Machine-learning estimates for materials that may not exist (not calculations).

Crystal, Space group, Theory, Estimated band gap [eV]
Mg2Al2SbC3N9, "P21/m, No. 11", ML-HSE06, 3.19